Machine-learning estimates, not calculations

## tetragonal SrTiO3 (I4/mcm), Mn_Ti substitution paired with a Ti atom occupying a Sr site
surrogate HSE06 results
remark: shallow levels aren't counted
transition level above valence band (-1/-2): 3.37 eV

## rutile SnO2, As on O's site next to N on O's site
surrogate HSE06 results
remark: shallow levels aren't counted
position of the +2/0 level above the VBM: 2.15 eV